Within ML-r2SCAN, quasi-harmonic to first order, Sm7TiAl9Bi14Pd7 in Cm, no. 8 is found to have an α_V/3 at 300 K (r2SCAN) of 12.3 ×10⁻⁶ K⁻¹.
Within ML-r2SCAN, quasi-harmonic to first order, AlAg4 in I4/m is found to have an α_V/3 at 300 K (r2SCAN) of 20.0 ×10⁻⁶ K⁻¹.
Si3N4 in P-43m, no. 215 was studied in ML-r2SCAN, quasi-harmonic to first order, where its α_V/3 at 300 K (r2SCAN) equals 1.6 ×10⁻⁶ K⁻¹.
Within ML-DFT-r2SCAN, Ba2S3 in P21/c, no. 14 is found to have a mean linear CTE at 300 K of 18.4 ×10⁻⁶ K⁻¹.
LaZnP in P63/mmc, no. 194 was studied in ML-DFT-r2SCAN, where its mean linear CTE at 300 K equals 11.5 ×10⁻⁶ K⁻¹.
FeNi8 in Cmmm was studied in ML-DFT-r2SCAN, where its mean linear CTE at 300 K equals 10.8 ×10⁻⁶ K⁻¹.
Mn3CoMo3W2 in I4/mcm, no. 140 was studied in ML-r2SCAN, quasi-harmonic to first order, where its α_V/3 at 300 K (r2SCAN) equals 7.5 ×10⁻⁶ K⁻¹.
TiNiAs2 in Pnma, no. 62 was studied in ML-r2SCAN, quasi-harmonic to first order, where its α_V/3 at 300 K (r2SCAN) equals 12.3 ×10⁻⁶ K⁻¹.
Within ML-r2SCAN, quasi-harmonic to first order, Zr3CSbN in P-3m1, no. 164 is found to have an α_V/3 at 300 K (r2SCAN) of 8.2 ×10⁻⁶ K⁻¹.
Zr4Ta3Ru3Pt9Rh3 in R-3, no. 148 was studied in ML-r2SCAN, quasi-harmonic to first order, where its α_V/3 at 300 K (r2SCAN) equals 7.7 ×10⁻⁶ K⁻¹.
Within ML-DFT-r2SCAN, Sn7GeO16 in Immm, no. 71 is found to have a mean linear CTE at 300 K of 4.0 ×10⁻⁶ K⁻¹.
Ba2RhIn2 in C2/m, no. 12 was studied in ML-r2SCAN, quasi-harmonic to first order, where its α_V/3 at 300 K (r2SCAN) equals 16.9 ×10⁻⁶ K⁻¹.
Within ML-r2SCAN, quasi-harmonic to first order, HfTiAs in F-43m, no. 216 is found to have an α_V/3 at 300 K (r2SCAN) of 8.0 ×10⁻⁶ K⁻¹.
Within ML-r2SCAN, quasi-harmonic to first order, ScAl2Ga in I4/mmm is found to have an α_V/3 at 300 K (r2SCAN) of 14.0 ×10⁻⁶ K⁻¹.
GdZnSe3 in P21/c, no. 14 was studied in ML-r2SCAN, quasi-harmonic to first order, where its α_V/3 at 300 K (r2SCAN) equals 12.4 ×10⁻⁶ K⁻¹.
Within ML-r2SCAN, quasi-harmonic to first order, LaScO3 in Pnma is found to have an α_V/3 at 300 K (r2SCAN) of 7.6 ×10⁻⁶ K⁻¹.
Within ML-r2SCAN, quasi-harmonic to first order, Na3BaGe3 in P63/m is found to have an α_V/3 at 300 K (r2SCAN) of 25.6 ×10⁻⁶ K⁻¹.
YZrSi2 in R-3m was studied in ML-r2SCAN, quasi-harmonic to first order, where its α_V/3 at 300 K (r2SCAN) equals 8.2 ×10⁻⁶ K⁻¹.
YCrO3 in R-3c, no. 167 was studied in ML-r2SCAN+U, where its mean linear CTE at 300 K equals 7.4 ×10⁻⁶ K⁻¹.
Within ML-DFT-r2SCAN, SrMo4O6 in Cm, no. 8 is found to have a mean linear CTE at 300 K of 6.0 ×10⁻⁶ K⁻¹.
Zr5ScNbN5 in I-42d, no. 122 was studied in ML-r2SCAN, quasi-harmonic to first order, where its α_V/3 at 300 K (r2SCAN) equals 6.1 ×10⁻⁶ K⁻¹.
Within ML-DFT-r2SCAN, Zr4SnIr10Pd2 in P4/m is found to have a mean linear CTE at 300 K of 7.4 ×10⁻⁶ K⁻¹.
Within ML-r2SCAN, quasi-harmonic to first order, PtCrTaO6 in P42nm is found to have an α_V/3 at 300 K (r2SCAN) of 3.3 ×10⁻⁶ K⁻¹.
Zr2Ti2GaC3 in P63/mmc, no. 194 was studied in ML-DFT-r2SCAN, where its mean linear CTE at 300 K equals 6.6 ×10⁻⁶ K⁻¹.
Within ML-DFT-r2SCAN, Hf6O2N in P-31m, no. 162 is found to have a mean linear CTE at 300 K of 7.0 ×10⁻⁶ K⁻¹.
Within ML-DFT-r2SCAN, LiPTeO5 in C2/m, no. 12 is found to have a mean linear CTE at 300 K of 15.3 ×10⁻⁶ K⁻¹.
Within ML-DFT-r2SCAN, Si2Te3Rh2Se3 in R-3, no. 148 is found to have a mean linear CTE at 300 K of 9.1 ×10⁻⁶ K⁻¹.
Within ML-r2SCAN+rVV10, quasi-harmonic to first order, Ba4Cr2NbS9 in P321, no. 150 is found to have an α_V/3 at 300 K (r2SCAN) of 12.9 ×10⁻⁶ K⁻¹.
Nb7AlCr7Ni7 in P21 was studied in ML-r2SCAN, quasi-harmonic to first order, where its α_V/3 at 300 K (r2SCAN) equals 8.5 ×10⁻⁶ K⁻¹.
V2MoC3 in Immm, no. 71 was studied in ML-r2SCAN, quasi-harmonic to first order, where its α_V/3 at 300 K (r2SCAN) equals 7.1 ×10⁻⁶ K⁻¹.
Within ML-r2SCAN+rVV10, quasi-harmonic to first order, LaGaSe2 in P21/m, no. 11 is found to have an α_V/3 at 300 K (r2SCAN) of 14.6 ×10⁻⁶ K⁻¹.
Within ML-r2SCAN, quasi-harmonic to first order, Ni2Tc3Ga in R-3m is found to have an α_V/3 at 300 K (r2SCAN) of 8.9 ×10⁻⁶ K⁻¹.